Machine-learning estimates (not calculations)

ML-DFT-HSE06 run on Fe2TeS in R3m, H interstitial defect (H_i) (remark: further charges may be stable) finished: E(0/-) - E_VBM = 0.80 eV
ML-DFT-r2SCAN run on Pt3Sr on amorphous ZrO2 (remark: a learned potential made the glass; this method failed a lab check) finished: effective metal work function = 4.00 eV